a-Hf–Y–O–N (27 at.% Hf, 13.9 at.% Y, 27.2 at.% O and 31.9 at.% N) was studied in ML-DFT-r2SCAN (remark: a learned potential made the glass), where its total dielectric constant (electronic + ionic) equals 23.